# Output of a DFT surrogate (not first-principles results)

Compound; Method; Remark; Band offset VBM(film) − VBM(substrate) [eV]
Pbcm CaNb2O4(100) on Fm-3m Xe(100); ML-r2SCAN+rVV10 with HSE06 band edges; -; 4.95
ε-GaSe(0001) deposited on HfSe₂(0001); ML-r2SCAN+rVV10 with HSE06 band edges; -; 0.35
CaF₂(110) deposited on Cr₂O₃(011̄2), fit 2; ML-r2SCAN+rVV10 with HSE06 band edges; -; -3.50
R-3 MgPSe3(0001) on P3121 Se(10-10); ML-r2SCAN+rVV10 with HSE06 band edges; -; -1.26
KNdS₂(101̄4) deposited on Al₂TiO₅(010); ML-r2SCAN+rVV10 with HSE06 band edges; 4f levels left out; 2.54
KBiS₂(101̄4) deposited on CdZnTe₂(100) [zincblende (110)], fit 2; ML-r2SCAN+rVV10 with HSE06 band edges; -; -1.02
Te₂O₅(101̄) deposited on SrMoO₄(001); ML-r2SCAN+rVV10 with HSE06 band edges; -; 0.36
B₆P(101̄1) deposited on Cu₃AsS₄(110); ML-r2SCAN+rVV10 with HSE06 band edges; -; -1.22
SnWO₄(010) deposited on Ca₄Sb₂O(001); ML-r2SCAN+rVV10 with HSE06 band edges; -; -1.59
ZnSe(110) deposited on BaI₂(100), fit 2; ML-r2SCAN+rVV10 with HSE06 band edges; -; 0.77
Bi₂Al₄O₉(100) deposited on TiO₂(110) (P4₂/mnm); ML-r2SCAN+rVV10 with HSE06 band edges; -; 1.76
hexagonal MoTe₂(0001) deposited on BaMg₂As₂(0001); ML-r2SCAN+rVV10 with HSE06 band edges; -; -0.67
F-43m GaAs(110) on I-42d CuGaS2(110); ML-r2SCAN+rVV10 with HSE06 band edges; -; 0.68
SnSe(100) (Pnma) deposited on hexagonal MoS₂(0001); ML-r2SCAN+rVV10 with HSE06 band edges; -; 0.82
Ba₄As₂O(101) deposited on BaNiO₃(101̄0); ML-r2SCAN+rVV10 with HSE06 band edges; -; 2.60
Ba₃Nb₂O₈(0001) deposited on PbSe₂(0001) (P3̄m1); ML-r2SCAN+rVV10 with HSE06 band edges; -; -0.23